Values estimated by a neural network for real and hypothetical materials

[ML-DFT (r2SCAN)] BaTh31 [Pm-3m]: reflectance at 450 nm = 72.7 %
[ML-DFT (r2SCAN)] Ta5Mo4Rh [P4/mmm]: reflectance at 450 nm = 51.4 %
[ML-r²SCAN+rVV10] YMo6Te8 [R-3]: reflectance at 450 nm = 45.1 %
[ML-DFT (r2SCAN)] SrCo5B2Tl [P4/mmm]: reflectance at 450 nm = 47.9 %
[ML-DFT (r2SCAN)] SmZnCo [P63/mmc]: reflectance at 450 nm = 57.0 %
[ML-DFT (r2SCAN)] La6IrNi5 [Cmmm]: reflectance at 450 nm = 53.7 %
[ML-DFT (r2SCAN)] La5Ag2Pd2Au [Cmc21]: reflectance at 450 nm = 41.0 %
[ML-DFT (r2SCAN)] VPdRh2 [P4/mmm]: reflectance at 450 nm = 71.8 %
[ML-DFT (r2SCAN)] PdIr3In2 [Fddd]: reflectance at 450 nm = 55.5 %
[ML-DFT (r2SCAN)] SrMoAs2 [Cmcm]: reflectance at 450 nm = 40.3 %
[ML-DFT (r2SCAN)] PdNbGe2Bi2 [P4mm]: reflectance at 450 nm = 57.0 %
[ML-DFT (r2SCAN)] Hf3TiAl2Au2 [R3]: reflectance at 450 nm = 49.2 %
[ML-DFT (r2SCAN)] TaNbGe2As2 [P4mm]: reflectance at 450 nm = 52.5 %
[ML-r²SCAN+rVV10] YbPo [Fm-3m]: reflectance at 450 nm = 30.4 %
[ML-DFT (r2SCAN)] SmAlNiP2 [Cmmm]: reflectance at 450 nm = 42.2 %
[ML-DFT (r2SCAN)] Ba5ZrIr6 [Immm]: reflectance at 450 nm = 44.2 %
[ML-DFT (r2SCAN)] Mg5Pd3Au [P42/m]: reflectance at 450 nm = 61.8 %
[ML-DFT (r2SCAN)] Hf4PS4 [I4/m]: reflectance at 450 nm = 35.8 %
[ML-r²SCAN+rVV10] HfScSb [I4mm]: reflectance at 450 nm = 41.6 %
[ML-DFT (r2SCAN)] Ba8Mn2Al3Zn2Pd3 [C2/m]: reflectance at 450 nm = 45.2 %
[ML-r²SCAN+rVV10] BaFe6Ni6P10 [Pc]: reflectance at 450 nm = 44.9 %
[ML-DFT (r2SCAN)] ScB3Pt15 [Cm]: reflectance at 450 nm = 54.7 %
[ML-DFT (r2SCAN)] Pd3Rh2PtGa3 [P-62m]: reflectance at 450 nm = 52.0 %
[ML-DFT (r2SCAN)] MnFe3B3Rh2 [P4mm]: reflectance at 450 nm = 51.7 %